Estimates, from a fitted model

# ML-estimated forbidden gap [eV]; ML-estimated Debye characteristic temperature [kelvins]; ML-estimated low-frequency dielectric constant; ML-estimated enthalpy of formation [eV atom⁻¹]
GeLi2Se4Sr: 2.5 237 11.2 -1.28
BaCa2Sb2: 1.7 210 13.1 -1.21
tetragonal CuOTeY (P4/nmm, No. 129): 2.2 253 18.1 -2.02
H2LiO13Rb3V4: 2.9 272 9.2 -2.23
KSn2As0.1P2.9O12: 4.7 467 7.3 -2.37
BaPdP0.7I3.3O12: 2.1 215 8.3 -1.05
Ta0.5Hf0.5N1.1O0.9: 2.1 464 29.3 -2.21
TeO12C3.84P0.16Se2Br4: 3.0 193 7.6 -0.89